Output of a DFT surrogate

InMgAsSe (space group R3m), interstitial H atom by ML-r2SCAN+rVV10 with HSE06 band edges (remark: further charges may be stable) → (1+/0) donor level above the valence band 1.13 eV